Compound & Space group & Method & E_vac − E_F [eV] \\
\hline
La8Ge5S(1 2 1) surface & I-4, No. 82 & ML-DFT-r2SCAN & 2.86 \\